Machine-learning estimates, not calculations

Task: estimate the ML-estimated r2SCAN+rVV10 result for Nb2Se (100) deposited on GdNbO4 (110) (remark: this method failed a lab check: work of separation).
Answer: W_sep 1.15 J/m^2

Q: What does ML-estimated r2SCAN+rVV10 give for Fd-3m ZrMo2(111) on R-3m Ti5Al2C3(0001)?
A: The W_sep is 5.29 J/m^2.

Task: estimate the ML-estimated r2SCAN+rVV10 result for RuAl (110) in contact with RhSi (110) (FeSi type) (remark: this method has passed no lab check, and failed one on pairs that react).
Answer: W_sep 3.59 J/m^2

Q: What does ML-estimated r2SCAN+rVV10 give for ThRh3 (110) deposited on Pt (111)?
A: The W_sep is 4.18 J/m^2.

Q: What does ML-estimated r2SCAN+rVV10 give for CoGa3 (100) deposited on Ni3P (110)?
A: The W_sep is 2.65 J/m^2.

Task: estimate the ML-estimated r2SCAN+rVV10 result for Cs (110) deposited on Ag (110).
Answer: W_sep 0.8 J/m^2

Q: What does ML-estimated r2SCAN+rVV10 give for I4/mmm Na2HgO2(001) on P42/mnm ZnF2(101)?
A: The W_sep is 0.4 J/m^2.

Q: What does ML-estimated r2SCAN+rVV10 give for VIr3 (100) deposited on LiRhO2 (10-14) (remark: this method failed a lab check: work of separation)?
A: The W_sep is 3.31 J/m^2.

Q: What does ML-estimated r2SCAN+rVV10 give for Ce (001) in contact with LiCl (110) (rock salt type) (remark: this method failed a lab check: a work of adhesion's change between two substrates)?
A: The W_sep is 0.6 J/m^2.

Task: estimate the ML-estimated r2SCAN+rVV10 result for Ag (100) deposited on MoSi2 (001).
Answer: W_sep 2.19 J/m^2

Q: What does ML-estimated r2SCAN+rVV10 give for Cs2GeF6 (111) deposited on Cu2O (111)?
A: The W_sep is 0.24 J/m^2.

Task: estimate the ML-estimated r2SCAN+rVV10 result for P63/mmc Ta2AlC(0001) on Fm-3m SrF2(111) (remark: this method failed a lab check: work of separation).
Answer: W_sep 0.66 J/m^2

Q: What does ML-estimated r2SCAN+rVV10 give for TaSi2 (0001) deposited on ScNi2 (111)?
A: The W_sep is 5.3 J/m^2.

Q: What does ML-estimated r2SCAN+rVV10 give for CuS2 (100) deposited on PtGe (001)?
A: The W_sep is 1.03 J/m^2.

Q: What does ML-estimated r2SCAN+rVV10 give for PaAs (100) deposited on cubic GaN (110) (remark: this method failed a lab check: work of separation)?
A: The W_sep is 1.69 J/m^2.

Task: estimate the ML-estimated r2SCAN+rVV10 result for Mo2GaC (10-12) deposited on MoSi2 (101).
Answer: W_sep 2.76 J/m^2